Surrogate-model predictions

crystal  functional  remark  work of separation [J/m²]
Pca21 PtGeSe(100) on P4/nmm PbBrF(001)  ML-predicted r²SCAN+rVV10  -  0.41
HfRu(100)/Sn(101) interface  ML-predicted r²SCAN+rVV10  -  3.69
P-6m2 TaN(10-11) on R-3 CaSnO3(01-12)  ML-predicted r²SCAN+rVV10  this method failed a lab check: work of separation  3.22
P4/nmm LaOF(100) on P-4m2 AlInAs2(100) [zincblende (110)]  ML-predicted r²SCAN+rVV10  -  1.85
Pd2Si(0001)/ZrTe(11-20) interface  ML-predicted r²SCAN+rVV10  -  2.15
TiAl(101) on TiB(101) (FeB structure)  ML-predicted r²SCAN+rVV10  this method has passed no lab check, and failed one on pairs that react  3.71
Rh(110)/GaSb(110) interface  ML-predicted r²SCAN+rVV10  this method failed a lab check: work of separation  3.01
Rh(111)/LaNi2(110) interface  ML-predicted r²SCAN+rVV10  -  4.1